crystal & theory & remark & ΔE_c (second layer relative to the first layer) [eV] \\
\hline
La0.5Bi0.5InO3/Sr0.5Pb0.5HfO3 on Ba0.5Sr0.5Sn0.25Ge0.75O3(001) & an ML model of a dielectric-dependent hybrid+SOC & this method failed a lab check & -0.05 \\